According to ML-r2SCAN+rVV10 with HSE06 band edges, Pnma LaScO3(111) on Fm-3m HfO2(110) has a valence offset (film less substrate) of -0.28 eV.